Estimates, from a fitted model

# ML-estimated band gap [electron volts]; ML-estimated high-frequency dielectric constant; ML-estimated volume per atom [Å³]
ZnGeSb$_2$ = 0.54 16.2 28
AlSeS$_2$Br$_5$N$_2$ = 2.5 4.06 28
Ca$_{0.61}$Sn$_{0.39}$Se = 1.5 8.9 27
AgPbBr$_{0.9}$Cl$_{2.1}$ = 3.1 4.63 26
Sn$_{0.95}$Te$_{0.05}$I$_2$ = 2.1 7.8 39
Ti$_{0.72}$Hf$_{0.28}$Se$_2$ = 0.12 14.4 22
Fe$_2$CrGeO$_8$ = 1.8 4.79 12.4
SrNa3InS4 = 3.1 4.18 24
Ba0.82Sn0.18Nb2O6 = 3.4 5.0 13.7
H$_2$CrO$_4$ = 2.5 3.46 11.4
Bi2Se2.54S0.46 (Pnma) = 0.64 17.9 28
Ca$_{0.8}$Ni$_{0.2}$O = 3.7 3.73 12.7
NbLaTa$_2$O$_6$ = 0.69 8.0 12.8
Sr$_2$BaTeO$_6$ = 4.1 3.49 15.5
NaInS1.22Se0.78 = 2.6 5.7 22
terbium(III) telluride (Tb$_2$Te$_3$) = 0.76 11.7 31